These calculated values have been blurred a little, so none is exact

## polar orthorhombic HfO2 (Pca21), Si on Hf's site next to Ti on Hf's site
approximate HSE06 results
E_B (neutral): 0.21 eV

## hexagonal GaN, Be on Ga's site next to P on N's site
approximate HSE06 results
remark: Be_Ga–P_N can rearrange into a lower defect
E_B (neutral): 1.27 eV